Values estimated by a neural network.

| crystal | space group | functional | result |
|---|---|---|---|
| intermetallic Nd2Co3Ga9 | Cmcm | ML-r²SCAN | Im ε_inter at ħω = 5 eV 11.3 |
| intermetallic Ho2AuIn3 | P3m1 | ML-r²SCAN | abs. cross section per particle volume (small sphere in water, 700–1350 nm) 2.79 μm²/μm³ |
| intermetallic CaPt6Sc | P4/mmm | ML-r²SCAN | Im ε_inter at ħω = 0.75 eV 32.3 |
| intermetallic Nb6MnAl | Pm-3 | ML-r²SCAN | spin polarization at the Fermi level -1 % |
| B4 Bi3 Nd1 O12 | R32 | ML-r²SCAN+U and HSE06 | maximum thickness-shear electromechanical coupling coefficient k² 14.9 % |
| C9H4ClBiP2O8 | P-1 | ML-HSE06 | estimated E_g (direct) 4.28 eV |
| intermetallic CoZrZnIn | Pmmm | ML-r²SCAN | resistivity × MFP along the best axis 29.1 ×10⁻¹⁶ Ω m² |
| intermetallic Ti4Ni3Pd | R-3m | ML-r²SCAN | optical dielectric constant (real part, 633 nm) 2.8 |